Learned estimates of DFT results for real and hypothetical materials (not first-principles results):

ML-r2SCAN run on orthorhombic ZnNi3Ge2 in Immm, no. 71 finished: magnetic moment per atom = 0.000 Bohr magnetons per atom
ML-r²SCAN+rVV10 and HSE06 run on monoclinic CoC6O2S6H8 in C2/m, no. 12 finished: integrated IR intensity (strongest peak) = 2064 km/mol
ML-r2SCAN run on monoclinic Ir2Sr3Ge4 in C2/m, no. 12 finished: magnetic moment per atom = 0.000 Bohr magnetons per atom
ML-r2SCAN run on monoclinic As6SeF5 in C2/m, no. 12 finished: total solar absorptance of an opaque surface = 67.9 %
ML-HSE06 run on monoclinic Sc2LaTl3S6 in C2/c, no. 15 finished: bandgap calculated with spin–orbit coupling (SOC) = 1.79 eV
ML-r2SCAN run on orthorhombic V8CaPt2 in Immm, no. 71 finished: total solar absorptance of an opaque surface = 39.5 %
ML-r2SCAN run on monoclinic Ag6BeSb12O34 in P2_1/c, no. 14 finished: maximum polar LO phonon wavenumber = 860 cm⁻¹
ML-r2SCAN run on hexagonal Co4DyGe in P6/mmm, no. 191 finished: universal anisotropy factor AU = 0.201
ML-r2SCAN run on Y2Rh5As2 in P4/mmm finished: λ × ρ0 = 20.0 ×10⁻¹⁶ Ω m²
ML-r²SCAN+U run on cubic MnMg3K4F12 in Im-3m, no. 229 finished: splitting between the top valence band and the next same-spin band = 0.006 eV
ML-r²SCAN shifted to the HSE06 gap run on hexagonal Ru2Ba5O10 in P6_3/mmc, no. 194 finished: lowest photon energy with direct absorption coefficient α_dir ≥ 10 μm⁻¹ = 2.88 eV
ML-r²SCAN+U run on Sr3Fe3NbSi2Te14 in P321 finished: longitudinal sound velocity = 2.89 km s⁻¹
ML-r²SCAN+rVV10 shifted to the HSE06 gap run on triclinic C14H14CdCl2Sr2O in P-1, no. 2 finished: refractive-index anisotropy at 589 nm = 0.161
ML-r²SCAN+U run on orthorhombic Fe4CoO7 in Cmcm, no. 63, T/K = 300 finished: 100 × τ_4ph⁻¹/τ_total⁻¹ for heat-carrying modes = 6.2
ML-r2SCAN run on Sr2YPt4Ca3 in P-4m2 finished: imaginary part of the interband dielectric function at 0.75 eV = 36.4
ML-r²SCAN+rVV10 shifted to the HSE06 gap run on RbAgLaCl5 in C2/c finished: Abbe number Vd = 36.9